Estimated by a model fitted to DFT

Formula & Method & Remark & Interfacial work of separation [J m-2] \\
\hline
TiN(001) on ZrC(110) (rock salt structure) & surrogate r2SCAN+rVV10 & this method has passed no lab check, and failed one on pairs that react & 2.58 \\
I-42d AgAlTe2(101) on F-43m ZnS(110) & surrogate r2SCAN+rVV10 & - & 0.33 \\
P-3m1 TiTe2(0001) on I4/mmm Mn2Au(001) & surrogate r2SCAN+rVV10 & - & 1.43 \\
monoclinic Pt$_{3}$Si(10-1)/hexagonal Hf$_{5}$Si$_{3}$(10-10) interface & surrogate r2SCAN+rVV10 & - & 5.16 \\
hexagonal MoP(10-10)/orthorhombic PdSi(101) interface & surrogate r2SCAN+rVV10 & - & 1.87 \\
tetragonal AgTaF$_{6}$(001)/t-ZrO$_{2}$(100) interface & surrogate r2SCAN+rVV10 & - & 0.97 \\
hexagonal GdInO$_{3}$(10-10)/B1 LiF(100) interface & surrogate r2SCAN+rVV10 & - & 0.9 \\
tetragonal Ti$_{4}$O$_{5}$(100)/A15 Cr$_{3}$Si(100) interface & surrogate r2SCAN+rVV10 & - & 3.35 \\
Pna21 ZnSiN2(100) on Pnma BaBr2(101) & surrogate r2SCAN+rVV10 & - & 0.77 \\
CsCl-type TbMg(110)/body-centered cubic Ta(100) interface & surrogate r2SCAN+rVV10 & - & 2.62 \\
hexagonal Mg(0001)/tetragonal CoPt(100) interface & surrogate r2SCAN+rVV10 & - & 3.63 \\
Pm-3m ZrIr3(100) on I4/mmm Pt2Si(100) & surrogate r2SCAN+rVV10 & - & 4.13 \\
tetragonal Mo$_{2}$N(001)/L12 NbRh$_{3}$(100) interface & surrogate r2SCAN+rVV10 & - & 4.18 \\
orthorhombic NiGe(001)/trigonal SrSb$_{2}$O$_{6}$(10-12) interface & surrogate r2SCAN+rVV10 & this method failed a lab check: work of separation & 1.74 \\
I4/mmm Pa(101) on P63/mmc La(0001) & surrogate r2SCAN+rVV10 & - & 2.4 \\
monoclinic Ir$_{4}$Si$_{5}$(001)/rhombohedral Sb$_{2}$TeSe$_{2}$(0001) interface & surrogate r2SCAN+rVV10 & this method failed a lab check: work of separation & 0.81 \\
F-43m LiZnP(110) on I41/a BaMoO4(001) & surrogate r2SCAN+rVV10 & - & 0.79 \\
Fm-3m Li2Te(111) on Fm-3m NaF(100) & surrogate r2SCAN+rVV10 & - & 0.39 \\
cubic YbHg(110)/MgCu2-type YPt$_{2}$(111) interface & surrogate r2SCAN+rVV10 & - & 2.76 \\
Fe2P-type Pd$_{2}$Si(11-21)/tetragonal CdSnAs$_{2}$(110) interface & surrogate r2SCAN+rVV10 & this method failed a lab check: work of separation & 1.41 \\
Pnma MoO3(100) on P4/nmm WO3(001) & surrogate r2SCAN+rVV10 & - & 0.33 \\
tetragonal CoGa$_{3}$(111)/hexagonal MoSe$_{2}$(0001) interface & surrogate r2SCAN+rVV10 & this method failed a lab check: work of separation & 0.63 \\
Pm-3m YbIn(100) on P4/nmm BaZrN2(001) & surrogate r2SCAN+rVV10 & this method failed a lab check: work of separation & 1.07 \\
hexagonal YGa$_{2}$(11-20)/orthorhombic MoGe$_{2}$(100) interface & surrogate r2SCAN+rVV10 & - & 2.47 \\